Estimates, from a fitted model

For each compound: ML-estimated highest phonon frequency [cm⁻¹]; ML-estimated enthalpy of formation [eV/atom]
Nb₃I₇ | 258 -0.61
Co0.04Mg0.96O | 488 -3.0
Tl₃SF₂ | 335 -1.2
TiFeBi₀.₉₃Sm₀.₀₇PbO₆ | 708 -2.0
TlBMg₄N₄ | 1470 -0.78
ScGa3(ErO3)4 | 733 -3.3
Cd₈Be₂NdLiTe₁₂ | 438 -0.62
Cr0.6Mn0.4S | 344 -0.9
Tm₂Ho₄Se₂O₇ | 569 -3.6
MoTiYBrN₄ | 931 -1.2
Al₀.₇₄₄In₀.₁₈₆O | 856 -2.9
Cl₄Tl₂Zn | 264 -1.2
cesium sodium hexacyanocobaltate(III) | 2171 -0.20
CaIr₀.₄₄Pt₀.₅₆O₃ | 675 -1.9
Nb2NiO9Sr3 | 836 -3.0
K₀.₉₈Ca₀.₀₂FeMn₀.₀₃Zn₀.₀₁S₁.₉₇ | 408 -1.0